# Machine-learning estimates

Q: What does ML-r²SCAN+rVV10 give for Si2SbSe3 [P21/m] (remark: without LO-TO splitting)?
A: The highest phonon wavenumber at q = 0 (without LO–TO splitting) is 485 cm⁻¹.

Q: What does ML-r2SCAN give for TaBiO4 [C2/c] (remark: without LO-TO splitting)?
A: The highest phonon wavenumber at q = 0 (without LO–TO splitting) is 811 cm⁻¹.